{"formula": "AlMo3N5", "sg": "P2/c", "case": "neutral N vacancy, N-rich", "xc": "ML-r2SCAN meta-GGA", "formation energy E_f [eV]": 1.94}
{"formula": "Si1 Ta4", "sg": "P63/mcm, hexagonal", "case": "neutral Si vacancy, Si-rich", "xc": "ML-r2SCAN meta-GGA", "formation energy E_f [eV]": 3.46}
{"formula": "C6 V5", "sg": "Cmmm, orthorhombic", "case": "neutral C vacancy, C-rich", "xc": "ML-r2SCAN meta-GGA", "formation energy E_f [eV]": -0.33}
{"formula": "Li8 Pb3 S16 Si1 Zn4", "sg": "Pc, monoclinic", "case": "neutral S vacancy, S-rich", "xc": "ML-r2SCAN+rVV10", "formation energy E_f [eV]": 1.00}